Estimates, from a fitted model

ML-estimated lattice constant a [Å]:
TeO4 [F-43m] | 5.920
HoGe2Ga [Fm-3m] | 4.918
AlInHg5O8 [F-43m] | 8.74
Pr6Fe13Pb0.6Si0.4 [I4/mcm] | 8.33
Sr0.98Ce0.02Ge [P-62m] | 7.07
BiTm3 [P42/n] | 8.24
BiLaMgO4 [I4/mmm] | 4.228
In0.12Sn0.3Co0.087Ni0.493 [P63/mmc] | 5.074
AuIr [Pm-3m] | 3.108
K3HSe [Pm-3m] | 5.137
SnZn3N [Pm-3m] | 4.263
Zr2LaGe2 [I4/mmm] | 4.297
AlPdLa3S7 [P63] | 10.18
ZnCsBr3 [P63/mmc] | 8.29
TaGa3Co [P63/mmc] | 5.271
Au2CuF8 [P4/mcc] | 6.70